Calculated results with some random noise added

Q: What does approximate HSE06 give for nitrogen on the oxygen site beside substitutional germanium on the indium sublattice in bixbyite In2O3 (Ia-3)?
A: The binding energy (positive if they attract) (Ge_In(+1) + N_O(+2) → Ge_In–N_O(+3)) is -0.07 eV.

Q: What does approximate HSE06 give for a nearest-neighbor pair of Ti replacing an Al atom and Ge substituting for Al in α-Al2O3 (remark: some electrons of Ge_Al–Ti_Al(-3) may be the host's own)?
A: The binding energy associated with Ge_Al(-2) + Ti_Al(-1) → Ge_Al–Ti_Al(-3) is -0.16 eV.

Q: What does approximate HSE06 give for S in place of one O atom next to a Sn atom occupying a Si site in alpha-quartz SiO2 (P3221)?
A: The neutral complex dissociation energy is 1.04 eV.

Task: estimate the approximate HSE06 result for the nearest-neighbour configuration of an extra H atom between lattice sites and Al on the Sc sublattice in C-type Sc2O3.
Answer: binding energy (positive if they attract) (Fermi level at mid-gap) 0.19 eV

Task: estimate the approximate HSE06 result for yttrium in place of one zirconium atom beside a magnesium atom occupying a hafnium site in Hf0.5Zr0.5O2 in hafnia's polar orthorhombic form, with Hf and Zr in alternate (001) planes (remark: the host may rearrange around Mg_Hf(0)).
Answer: binding energy (positive if they attract) (Mg_Hf(0) + Y_Zr(-1) → Mg_Hf–Y_Zr(-1)) 0.5 eV

Q: What does approximate HSE06 give for Pt on Si's site next to S on Si's site in diamond cubic Si?
A: The binding energy associated with Pt_Si(-1) + S_Si(+1) → Pt_Si–S_Si(0) is 2.06 eV.

Task: estimate the approximate HSE06 result for the C_O-Y_Hf complex in monoclinic HfO2 (P21/c).
Answer: defect-pair binding energy for C_O(-1) + Y_Hf(-1) → C_O–Y_Hf(-2) -0.27 eV

Task: estimate the approximate HSE06 result for the O_i defect as a nearest neighbour of one Si atom in place of a host Ga atom in InGaZnO4 (P2/m) (an ordered alloy).
Answer: equilibrium binding energy at mid-gap -0.03 eV

Task: estimate the approximate HSE06 result for the Ge_C-S_C complex in cubic diamond (C).
Answer: energy gain upon Ge_C(0) + S_C(0) → Ge_C–S_C(0) 0.11 eV

Q: What does approximate HSE06 give for the nearest-neighbour configuration of one N atom in an interstitial position and one N atom in an interstitial position in wurtzite GaN (P63mc)?
A: The charge-neutral pair binding energy is 1.65 eV.

Task: estimate the approximate HSE06 result for F on O's site next to Sr on La's site in hexagonal La2O3.
Answer: binding energy for F_O(+1) + Sr_La(-1) → F_O–Sr_La(0) 0.37 eV

Q: What does approximate HSE06 give for a single C interstitial as a nearest neighbour of P on the Si sublattice in 4H-SiC?
A: The binding energy evaluated at mid-gap is 0.8 eV.

Task: estimate the approximate HSE06 result for the F_O-Y_Zr pair in zircon (ZrSiO4).
Answer: association energy for F_O(+1) + Y_Zr(-1) → F_O–Y_Zr(0) 0.07 eV

Q: What does approximate HSE06 give for one Hf atom in place of a host Ga atom next to C at a site normally held by O in β-Ga2O3 (C2/m)?
A: The energy lowering upon pairing, C_O(0) + Hf_Ga(+1) → C_O–Hf_Ga(+1) is -0.37 eV.

Task: estimate the approximate HSE06 result for a complex of Mg at a site normally held by Ga and an empty Ga lattice site at nearest-neighbour separation in zinc-blende GaAs (remark: Mg_Ga–v_Ga(0) can rearrange into a lower defect; the host may rearrange around Mg_Ga–v_Ga(0); Mg_Ga–v_Ga can rearrange into a lower defect; v_Ga can rearrange into a lower defect).
Answer: charge-conserving binding energy for Mg_Ga(-1) + v_Ga(0) + h⁺ → Mg_Ga–v_Ga(0) 1.13 eV

Q: What does approximate HSE06 give for substitutional Te on the As sublattice beside Sn substituting for In in CuAu-type InGaAs2 (an ordered alloy)?
A: The binding energy at E_F = the conduction band's bottom is -0.14 eV.

Task: estimate the approximate HSE06 result for a single Mg atom replacing Al immediately neighbouring Mg substituting for Al in wurtzite AlN.
Answer: binding energy (positive if they attract) (Mg_Al(0) + Mg_Al(0) + h⁺ → Mg_Al–Mg_Al(+1)) 0.38 eV

Task: estimate the approximate HSE06 result for the Mg_B-N_B complex in bulk hexagonal BN.
Answer: pair binding energy (Mg_B(-1) + N_B(+1) → Mg_B–N_B(0)) 2.25 eV

Q: What does approximate HSE06 give for a V_Zn vacancy beside Li replacing a Zn atom in wurtzite ZnO (remark: Li_Zn probably holds its hole too weakly here)?
A: The energy gain upon Li_Zn(-1) + v_Zn(+1) → Li_Zn–v_Zn(0) is 0.7 eV.

Q: What does approximate HSE06 give for a C_Si substitution paired with substitutional oxygen on the nitrogen sublattice in β-Si3N4 (remark: the host may rearrange around O_N(0))?
A: The binding energy in the neutral charge state is 2.98 eV.

Task: estimate the approximate HSE06 result for the C_Ge-H_i complex in diamond-cubic Ge.
Answer: binding energy when E_F lies at the conduction band's bottom 0.95 eV

Q: What does approximate HSE06 give for a nearest-neighbor pair of a missing O atom and Ca on the Y site in bixbyite Y2O3?
A: The binding energy for Ca_Y(-1) + v_O(0) → Ca_Y–v_O(-1) is 0.2 eV.

Task: estimate the approximate HSE06 result for C at a site normally held by N next to P occupying one Si site in Si2N2O (Cmc21).
Answer: neutral-state association energy 4.78 eV

Q: What does approximate HSE06 give for substitutional Al on the Ge sublattice paired with a N atom occupying an O site in quartz-type GeO2?
A: The defect-pair binding energy for Al_Ge(0) + N_O(0) → Al_Ge–N_O(0) is 1.3 eV.